| Crystal | Symmetry | Theory | Shear modulus μ [GPa] |
|---|---|---|---|
| tetragonal Ba1 Mo1 O6 Si1 | P4̄2₁c, #114 | ML-r2SCAN+rVV10 | 36.7 |